Values estimated by a neural network for known or invented materials (not calculations).

Task: estimate the ML-r2SCAN+rVV10 result for a CaSeO3(001) slab in Pnma, No. 62.
Answer: ionization energy 6.3 eV

Task: estimate the ML-DFT (r2SCAN) result for Zr3Si in Pnma, No. 62.
Answer: shear modulus 56 GPa